Rough figures, taken from calculations and perturbed at random

- 4H-SiC, V<sub>C</sub>-V<sub>Si</sub> associate: approximate HSE (remark: v_Si can rearrange into a lower defect) binding energy (positive if they attract) (v_C(0) + v_Si(-1) → v_C–v_Si(-1)) 3.18 eV